# ML estimates for real and hypothetical materials (not simulated directly)

With ML-r²SCAN, we obtain for a dilute Fe solute in Sn (I41/amd) a solution energy relative to the elemental solute of 1.4 eV.

With ML-r2SCAN+rVV10, we obtain for a (101̄4)-oriented rhombohedral ScAgTeS surface (R3̄m) (from the bulk band edges) a valence band maximum below the vacuum level of 5.1 eV.